These notes report only estimates from a machine-learned model of what the named methods would give, not calculations or measurements. Some random noise has been added.

In the ML-estimated hybrid DFT (HSE06) description of gallium on a lattice site next to strontium on a lattice site in Si-I, the E$_{b}$ for neutral defects (positive if bound) is 1.0 eV.
The short answer is that the ML-estimated hybrid DFT (HSE06) binding energy Eb (neutral defects, isolated defects minus complex) for Ge on Ga's site next to Ni on Ga's site in zinc-blende GaSb (F-43m) is 0.3 eV.
The value we adopt for the ML-estimated hybrid DFT (HSE06) stepwise interstitial binding energy of an extra cobalt atom between lattice sites attached to a vacancy with two In on neighbouring lattice sites in diamond cubic Si (Fd-3m) (remark: all defects neutral) is 1.8 eV.
If you need the interface segregation energy for an extra sulfur atom between lattice sites where Au (fcc) meets Si(110) (remark: an idealized interface), ML-estimated DFT (r2SCAN) gives about -1.4 eV.
